According to ML-r2SCAN+U shifted to the HSE06 gap, iron(II) chromate (Cmcm, #63) has a birefringence in the long-wavelength limit of 0.246. At the ML-r2SCAN meta-GGA level, Y2OsPt (Amm2) shows a reflectance at 450 nm of 54.1 %. According to ML-r2SCAN meta-GGA, CaO2PdIn3Ge2 (Amm2) has an elastic modulus c12 of 63 GPa. At the ML-r2SCAN+rVV10 level, MoTe2(0001) (P63/mmc) covered by BeSe(111)A (F-43m) shows a shortest interatomic distance across the interface of 2.94 Å.